Neural-network predictions for known or invented materials (not first-principles results):

1. BaSnSi3O9 (space group P-6c2), nitrogen replacing oxygen: ML-r²SCAN with HSE06 band edges (remark: further charges may be stable) transition level ε(0/-) measured from the VBM 2.70 eV
2. Ag2Zr(TeO3)2F2 (space group Cmce), sulfur replacing oxygen: ML-r²SCAN with HSE06 band edges (remark: further charges may be stable) transition level ε(0/-) measured from the VBM 2.16 eV